crystal & functional & remark & electron barrier height [eV] \\
\hline
interface between Sc0.7Ga0.3O1.5 and AlGaAs2 & ML-r2SCAN with hybrid band edges & a learned potential made the glass; this method failed a lab check & 0.91 \\